ML-r2SCAN meta-GGA gives a neutral niobium vacancy (V(Nb)) in Nb14RuPt (No. 65) (Nb-rich) a formation energy of 2.69 eV.
ML-r2SCAN meta-GGA gives a neutral yttrium vacancy (V(Y)) in yttrium(III) fluoride (YF3) (No. 221) (Y-rich) a formation energy of 16.49 eV.
ML-r²SCAN+rVV10 predicts that a neutral Ba vacancy in Ba2HgAs2 (Ibam) (Ba-rich) has a formation energy of 4.18 eV.
ML-GGA-PBEsol predicts that a neutral magnesium vacancy (V(Mg)) in MgNiOs (No. 63) (Mg-rich) has a formation energy of 2.30 eV.
ML-r²SCAN+rVV10 gives a neutral oxygen vacancy (V(O)) in dicobalt trisulfate (Co2(SO4)3) (No. 148) (O-rich) a formation energy of 1.84 eV.
ML-r2SCAN meta-GGA predicts that a neutral strontium vacancy (V(Sr)) in SrIrO3 (No. 63) (Sr-rich) has a formation energy of 6.07 eV.
ML-r2SCAN meta-GGA gives a neutral Er vacancy in Tb2ErMg3 (C2/c) (Er-rich) a formation energy of 1.74 eV.
ML-r2SCAN meta-GGA gives a neutral cobalt vacancy (V(Co)) in cobalt monoantimonide (CoSb) (No. 194) (Co-rich) a formation energy of 0.15 eV.
ML-r²SCAN+rVV10 gives a neutral As vacancy in Sr2ZnAs2 (Ibam) (As-rich) a formation energy of 3.38 eV.
ML-r2SCAN meta-GGA predicts that a neutral scandium vacancy (V(Sc)) in ScIn2 (No. 74) (Sc-rich) has a formation energy of 1.48 eV.
ML-r²SCAN+rVV10 gives a neutral silver vacancy (V(Ag)) in Rb4Ag2MnCl8 (No. 12) (Ag-rich) a formation energy of 0.81 eV.
ML-r2SCAN meta-GGA predicts that a neutral sulfur vacancy (V(S)) in K3Ga6Si2BiS16 (No. 147) (S-rich) has a formation energy of 1.93 eV.
ML-r²SCAN+rVV10 predicts that a neutral bromine vacancy (V(Br)) in K3TlBr4 (No. 139) (Br-rich) has a formation energy of 3.90 eV.
ML-r²SCAN+rVV10 predicts that a neutral N vacancy in Sc5HfN4 (F222) (N-rich) has a formation energy of 4.89 eV.
ML-r2SCAN meta-GGA predicts that a neutral carbon vacancy (V(C)) in SnGeC2 (No. 186) (C-rich) has a formation energy of 1.33 eV.
ML-r2SCAN meta-GGA gives a neutral fluorine vacancy (V(F)) in Cu5(NO4)3F (No. 176) (F-rich) a formation energy of 2.68 eV.
ML-r²SCAN+rVV10 predicts that a neutral tellurium vacancy (V(Te)) in CdZnTe2 (No. 122) (Te-rich) has a formation energy of 2.94 eV.
ML-r2SCAN meta-GGA predicts that a neutral arsenic vacancy (V(As)) in MgBeSiGeAs4 (No. 1) (As-rich) has a formation energy of 2.55 eV.
ML-r²SCAN+rVV10 predicts that a neutral tellurium vacancy (V(Te)) in RbSrBaYTe4 (No. 160) (Te-rich) has a formation energy of 4.35 eV.
ML-r2SCAN meta-GGA gives a neutral lanthanum vacancy (V(La)) in La2Mg3AgAs4 (No. 164) (La-rich) a formation energy of 3.52 eV.
ML-r2SCAN meta-GGA predicts that a neutral cobalt vacancy (V(Co)) in SrCoSi (No. 198) (Co-rich) has a formation energy of 0.92 eV.
ML-r2SCAN meta-GGA gives a neutral Au vacancy in Ni2AuIn2 (P4/mbm) (Au-rich) a formation energy of 0.54 eV.
ML-r2SCAN meta-GGA gives a neutral tellurium vacancy (V(Te)) in TlMo6Te8 (No. 148) (Te-rich) a formation energy of 2.08 eV.
ML-r2SCAN meta-GGA predicts that a neutral thallium vacancy (V(Tl)) in Li2AlTl (No. 225) (Tl-rich) has a formation energy of 0.56 eV.
ML-r2SCAN meta-GGA gives a neutral tellurium vacancy (V(Te)) in Cu2SiTe4 (No. 111) (Te-rich) a formation energy of 1.14 eV.
ML-r2SCAN meta-GGA gives a neutral oxygen vacancy (V(O)) in Hf7Ti16SnO48 (No. 60) (O-rich) a formation energy of 3.77 eV.
ML-r2SCAN meta-GGA gives a neutral nickel vacancy (V(Ni)) in BaPt4Ni12 (No. 204) (Ni-rich) a formation energy of 0.76 eV.
ML-r2SCAN meta-GGA gives a neutral aluminum vacancy (V(Al)) in Mg2Al (No. 194) (Al-rich) a formation energy of 0.65 eV.
ML-r2SCAN meta-GGA predicts that a neutral nitrogen vacancy (V(N)) in Th3SiN2 (No. 194) (N-rich) has a formation energy of 3.97 eV.
ML-r2SCAN meta-GGA predicts that a neutral palladium vacancy (V(Pd)) in Ti6Nb2Pd (No. 2) (Pd-rich) has a formation energy of 3.07 eV.
ML-r2SCAN meta-GGA gives a neutral silicon vacancy (V(Si)) in Si8O15 (No. 1) (Si-rich) a formation energy of 5.69 eV.
ML-r2SCAN meta-GGA gives a neutral sulfur vacancy (V(S)) in Sc2GeS (No. 166) (S-rich) a formation energy of 4.96 eV.